Values estimated by a neural network for real and hypothetical materials.

When Au(HF2)F4 in C2 is calculated with ML-r²SCAN+rVV10, the m$_e$* is 6.0 m0.
When CsZnSiOF$_5$ in Imma, No. 74 is calculated with ML-DFT (r2SCAN), the m$_e$* is 0.51 m0.